Estimated by a model fitted to DFT

Crystal & Theory & Remark & Interface separation energy [J m-2] \\
\hline
Pm-3n Mo3Ge(100) on Pnma PtGe(001) & ML-estimated r²SCAN+rVV10 & - & 3.32 \\
P6/mmm TaB2(0001) on P63mc AlN(11-20) & ML-estimated r²SCAN+rVV10 & this method failed a lab check: work of separation & 2.66 \\
cubic Co$_{2}$MnGa(110)/orthorhombic PtGe(101) interface & ML-estimated r²SCAN+rVV10 & - & 3.2 \\
α-Ti$_{3}$AlC$_{2}$(0001)/double perovskite Ca$_{3}$WO$_{6}$(010) interface & ML-estimated r²SCAN+rVV10 & this method failed a lab check: work of separation & 2.99 \\
Fm-3m Au(111) on P-3m1 Pr2O2S(01-11) & ML-estimated r²SCAN+rVV10 & this method failed a lab check: work of separation & 0.89 \\
cubic ErSb(100)/β-PbF$_{2}$(111) interface & ML-estimated r²SCAN+rVV10 & this method failed a lab check: work of separation & 0.86 \\
TaN(10-10) [P-62m]/trigonal Sm$_{2}$O$_{2}$S(0001) interface & ML-estimated r²SCAN+rVV10 & this method failed a lab check: work of separation & 2.52 \\
rhombohedral MoB$_{2}$(10-14)/trigonal IrGe$_{4}$(0001) interface & ML-estimated r²SCAN+rVV10 & - & 2.73 \\
rock-salt NdTe(100)/cubic LaS(100) interface & ML-estimated r²SCAN+rVV10 & - & 0.77 \\
Pm-3m HoMg(100) on Cmc21 BaZnF4(110) & ML-estimated r²SCAN+rVV10 & this method failed a lab check: work of separation & 2.78 \\
hexagonal Ti$_{2}$InN(10-10)/cubic CoAl(100) interface & ML-estimated r²SCAN+rVV10 & - & 3.39 \\
cubic PdCu$_{3}$(110)/A15 Nb$_{3}$Te(110) interface & ML-estimated r²SCAN+rVV10 & - & 4.44 \\